Surrogate-model predictions

* Cmcm Zr3AlN(001) on Pbcn FeAl3Si2(100): surrogate r2SCAN+rVV10 work of interfacial separation 2.77 J/m^2
* YCo5 (11-21) on top of Ag2O (110): surrogate r2SCAN+rVV10 (remark: this method failed a lab check: work of separation) work of interfacial separation 3.52 J/m^2
* Pm-3m TiTc(100) on P-421m BaS3(001): surrogate r2SCAN+rVV10 (remark: this method failed a lab check: work of separation) work of interfacial separation 3.5 J/m^2
* TaNi2 (110) on top of TiC (100): surrogate r2SCAN+rVV10 work of interfacial separation 3.31 J/m^2
* HfB2 (11-20) on top of MoO3 (100): surrogate r2SCAN+rVV10 (remark: this method failed a lab check: work of separation) work of interfacial separation 2.84 J/m^2
* Pt (100) on top of hexagonal Co (10-10): surrogate r2SCAN+rVV10 work of interfacial separation 4.44 J/m^2
* P63/mmc Pt2Si3(0001) on Pnma PtSi(011): surrogate r2SCAN+rVV10 work of interfacial separation 2.44 J/m^2
* Nb (111) on top of Zr5Ge3 (0001): surrogate r2SCAN+rVV10 work of interfacial separation 4.23 J/m^2
* NbRh3 (111) on top of ZrIr3 (100): surrogate r2SCAN+rVV10 work of interfacial separation 5.21 J/m^2
* ZrSe3 (001) on top of SrTa2O6 (100): surrogate r2SCAN+rVV10 work of interfacial separation 0.34 J/m^2
* MgSiAs2 (001) on top of BiSe2 (100): surrogate r2SCAN+rVV10 work of interfacial separation 1.25 J/m^2
* FeNi (101) on top of TbVO4 (110): surrogate r2SCAN+rVV10 (remark: this method failed a lab check: work of separation) work of interfacial separation 1.57 J/m^2
* bcc W (110) on top of RuO2 (110): surrogate r2SCAN+rVV10 work of interfacial separation 4.09 J/m^2
* V2AlC (0001) on top of BiI3 (01-12): surrogate r2SCAN+rVV10 (remark: this method failed a lab check: work of separation) work of interfacial separation 2.23 J/m^2
* Pm-3m NdB6(111) on Fm-3m LaH2(110): surrogate r2SCAN+rVV10 work of interfacial separation 1.26 J/m^2
* Fd-3m Bi2Ru2O7(111) on Fm-3m Pb(111): surrogate r2SCAN+rVV10 work of interfacial separation 1.32 J/m^2